Approximate values from a learned model for possibly hypothetical materials

Mg2ZnS3 [Cc], Cr on Zn's site by ML-r²SCAN with HSE06 band edges (remark: further charges may be stable) => transition level above valence band (0/-1) 3.4 eV